Formula	Theory	Remark	Conduction band discontinuity ΔE_c (positive if higher in GaAs0.125P0.875) [eV]
junction between Al0.125Ga0.875P and GaAs0.125P0.875 (substrate: GaAs(001))	ML-HSE06+SOC	this method failed a lab check	0.07